Cs4F24FeMg4Ti3 [Cmcm] by ML-r2SCAN+U+rVV10 -> mean electron effective mass 42 electron masses
C14H14ClSe [P-1] by ML-r2SCAN+rVV10 -> mean electron effective mass 3.7 electron masses
Rb2KAlH6 [R-3m] by ML-DFT (r2SCAN) -> mean electron effective mass 0.45 electron masses
CeAu2P2 [P-3m1] by ML-DFT (r2SCAN) -> mean electron effective mass 8.5 electron masses